{"compound": "As2 O3", "space_group": "P2₁", "system": "germanium atom occupying an arsenic lattice site", "method": "an ML model of the study of a defect (r²SCAN+rVV10, against HSE06's band edges)", "remark": "further charges may be stable", "defect's formation energy in mid-gap, under the growth that favours it [eV]": 1.4}
{"compound": "Cd4 Te5 Zn1", "space_group": "R3m", "system": "tellurium-on-zinc antisite defect", "method": "ML-DFT-HSE06", "remark": "further charges may be stable", "transition level above valence band (+1/0) [eV]": 0.3}
{"compound": "Au", "space_group": "Fm-3m", "system": "dilute Ti solute", "method": "ML-DFT-r2SCAN", "heat of solution from its element [eV]": -1.2}
{"compound": "orthorhombic bismuth indate (010) covered by B2 TiRe(110), lattice match 3", "method": "ML-r²SCAN+rVV10 with HSE06 band edges", "remark": "this method failed a lab check", "electron barrier [eV]": 1.5}
{"compound": "Al1 Ba2 O6 S8 Ta5 Tl2", "space_group": "P-1", "method": "ML-DFT-HSE06", "estimated band gap [eV]": 1.2}
{"compound": "F31 Ge16 H1", "space_group": "P1", "system": "(0 3 1)-oriented surface", "method": "ML-DFT-r2SCAN", "ionization energy [eV]": 6.8}
{"compound": "amorphous Al₂₁.₅Si₁₁.₇Y₄.₅O₆₂.₃", "method": "ML-DFT-HSE06", "remark": "a learned potential made the glass", "estimated gap with tail states [eV]": 5.6}
{"compound": "CaTiN2", "space_group": "P4/nmm", "system": "neutral N vacancy, N-rich", "method": "ML-DFT-r2SCAN", "formation energy [eV]": 3.1}
{"compound": "Os₃Ni/a-HfSiO₄, interfacial oxygen 7 nm⁻²", "method": "ML-DFT-r2SCAN", "remark": "a learned potential made the glass", "unrelaxed work of separation [J/m²]": 1.0}
{"compound": "F6 Ga1 Ta1", "space_group": "Fm-3m", "method": "ML-DFT-r2SCAN", "static dielectric constant": 11}
{"compound": "loellingite iron diarsenide (010) covered by hexagonal aluminum diboride (0001)", "method": "ML-r²SCAN+rVV10 with HSE06 band edges", "remark": "this method failed a lab check", "electron barrier [eV]": 0.3}
{"compound": "La2Sc2Cu3Au3", "space_group": "Cmcm", "method": "ML-r²SCAN, quasi-harmonic to first order", "mean linear thermal expansion at 300 K by r2SCAN [10⁻⁶/K]": 14}
{"compound": "Pt15WSe16", "space_group": "Fmm2", "method": "ML-DFT-r2SCAN", "shear modulus [GPa]": 22}
{"compound": "C1 In1 Pb1 Ti2", "space_group": "I4mm", "method": "ML-DFT-r2SCAN", "shear modulus [GPa]": 46}
{"compound": "Ga2 O9 Sr3 Te1", "space_group": "I-4m2", "system": "(0 0 1)-oriented surface, from the bulk band edges", "method": "ML-DFT-r2SCAN", "ionization energy [eV]": 4.7}
{"compound": "In₀.₇₅Ga₀.₂₅As₀.₉₃₇₅Sb₀.₀₆₂₅/Hg₀.₁₂₅Zn₀.₈₇₅S₀.₁₂₅Se₀.₈₇₅, coherently strained to (001)-oriented InP", "method": "ML-HSE06 with spin–orbit coupling", "remark": "this method failed a lab check", "electron barrier from the first layer into the second [eV]": 0.5}
{"compound": "O4 Si1 Sn1 Th2", "space_group": "I-4", "method": "ML-DFT-r2SCAN", "shear modulus [GPa]": 50}
{"compound": "As1 Ca1 Cs1 S4", "space_group": "P2₁/m", "method": "ML-r²SCAN+rVV10", "hole mass [m_e]": 1.4}
{"compound": "lead iodide monolayer/magnesium(10-10) interface", "method": "ML-r²SCAN+rVV10", "unrelaxed work of separation [J/m²]": 0.2}
{"compound": "HfPd5In4", "space_group": "P4/mmm", "method": "ML-DFT-r2SCAN", "plasma frequency [eV]": 5.6}
{"compound": "CaNiGe2Ir", "space_group": "R-3m", "method": "ML-DFT-PBEsol", "estimated band gap [eV]": 0.0}
{"compound": "amorphous Ti₁₉.₃Si₁₇.₂O₄₄.₄N₁₉", "method": "an ML model of a learned potential", "density [g/cm³]": 3.4}
{"compound": "K2HfF6", "space_group": "P-62m", "method": "ML-DFT-r2SCAN", "remark": "without LO-TO splitting", "highest zone-center phonon [cm⁻¹]": 521}
{"compound": "amorphous Ge33S15Te31Se21", "method": "ML-r²SCAN+D3", "remark": "a learned potential made the glass", "formation energy [eV/atom]": -0.1}